Rough figures, taken from calculations and perturbed at random

| Crystal | Space group | System | Functional | Remark | Result |
|---|---|---|---|---|---|
| monoclinic ZrO2 | P21/c | Hf on Zr's site next to Ti on Zr's site | approximate HSE06 | - | trap level E$_{t}$ − E$_{v}$ (2−/−) 5.5 eV |
| h-boron nitride | - | pair made of a magnesium-for-boron substitution and an oxygen-for-nitrogen substitution | approximate HSE06 | - | E$_{bind}$ for neutral defects (positive = bound) 6.75 eV |
| molybdenite (molybdenum(IV) sulfide) | P6$_{3}$/mmc, No. 194 | pair made of a fluorine-for-sulfur substitution and a selenium-for-sulfur substitution | approximate HSE06 | F_S–Se_S(-1) has its parts in two layers | E$_{bind}$ for F$_\text{S}^{-}$ + Se$_\text{S}^{0}$ ⇌ (F$_\text{S}$-Se$_\text{S}$)$^{-}$ (positive = bound) -0.16 eV |
| HfZrO4 | Pc | Na migration by the interstitial mechanism, ordered ferroelectric, charge +1 | approximate HSE06 | - | migration barrier E$_{m}$ in the [1 0 0] direction 2.09 eV |